Source of all values: a machine-learned model estimating the named method's output, not calculations or measurements. Some random noise has been added.

ML-HSE06 predicts the binding energy of the complex (neutral defects, > 0 is attractive) for interstitial Fe adjacent to Na incorporated on the N sublattice in Si2N2O (Cmc2_1, No. 36) to be 4.92 eV.
For a pair of adjacent defects in single-layer MoSe2 comprising a single lithium adatom and a single strontium atom replacing Mo (remark: all defects neutral), ML-HSE06 gives the defect-defect binding energy as about 1.7 eV.
The ML-HSE06 data give the association energy (neutral pair from neutral constituents, isolated defects minus complex) for interstitial Pd next to interstitial vanadium in MgO (Fm-3m) as 3.4 eV.
For v_Ge–Sr_Ge in α-quartz GeO2, the ML-HSE06 binding energy (positive if they attract) (between neutral defects) is about 3.6 eV.
When the complex formed when a single copper interstitial joins the dopant-decorated vacancy B4V in diamond cubic Si (Fd-3m) is treated with ML-HSE06, the capture energy (drop in energy on adding one neutral interstitial to the neutral cluster) is about 1.94 eV.
For a system consisting of a pair made of a scandium-for-gallium substitution and an oxygen-site vacancy in monoclinic gallium oxide, the ML-HSE06 binding energy (positive if they attract) (between neutral defects) is -0.7 eV.
Entry for interstitial platinum paired with a lithium-on-cadmium substitution in cubic CdTe: ML-HSE06 binding energy (positive if bound) for neutral defects = about 1.3 eV.
